Machine-learning estimates, not calculations

At the estimated HSE06 level, vanadium hopping between interstitial positions in β-Si3N4 (q=0) shows a migration barrier of 0.67 eV.
According to ML-predicted r2SCAN, Mo hopping between interstitial positions in anatase TiO2 (q=+6) has a migration barrier of 2.26 eV.
At the ML-estimated HSE06 level, Ar hopping between interstitial positions in zircon-type HfSiO4 (q=0) shows a migration barrier of 0.22 eV.
According to ML-predicted r2SCAN, Ga hopping between interstitial positions in diamond-cubic C (q=+3) has a migration barrier of 2.43 eV.
According to estimated r2SCAN, Lu hopping between interstitial positions in zinc-blende BN (q=+3) has a migration barrier of 2.59 eV.
At the surrogate r2SCAN level, Nb migration by the interstitial mechanism in BAs (F-43m) (zinc-blende, charge 0) shows a migration barrier of 2.68 eV.
At the estimated r2SCAN level, Ag hopping between interstitial positions in GaAs (q=+2) shows a migration barrier of 0.49 eV.
According to ML-estimated r2SCAN, Sb hopping between interstitial positions in bulk 2H-WSe2 (q=+1) has a migration barrier of 1.21 eV.
At the ML-estimated r2SCAN level, Ru hopping between interstitial positions in tetragonal ZrO2 (q=+2) shows a migration barrier of 2.56 eV.
According to ML-estimated r2SCAN, Mn hopping between interstitial positions in cuprite Cu2O (q=0) has a migration barrier of 0.56 eV.
At the estimated r2SCAN level, Pd migration by the interstitial mechanism in LaAlO3 (R-3c) (rhombohedral, charge 0) shows a migration barrier of 1.06 eV.
At the estimated r2SCAN level, vacancy-mediated Ge diffusion on the Ni sublattice in fluorite-type NiSi2 shows a migration barrier of 3.2 eV.
According to ML-predicted r2SCAN, Sn migration by the interstitial mechanism in Si (Fd-3m) (diamond-cubic, charge -1) has a migration barrier of 0.71 eV.
According to ML-HSE06, vacancy-mediated N diffusion on the O sublattice in monoclinic HfO2 (q=+3) has a migration barrier of 2.04 eV.
According to ML-predicted HSE06, W hopping between interstitial positions in bixbyite Sc2O3 (q=+2) has a migration barrier of 2.05 eV.
At the ML-estimated r2SCAN level, Hf migration by the vacancy mechanism in AlN (P63mc) (wurtzite, on Al's site, paired with a vacancy of Al, charge -2) shows a migration barrier of 2.75 eV.